Machine-learning estimates, not calculations

Calculations on La substituting for Al immediately neighbouring Si on the N sublattice in wurtzite AlN with ML-estimated HSE06 yield a complex binding energy, La_Al(+1) + Si_N(+3) → La_Al–Si_N(+4) of 1.86 eV.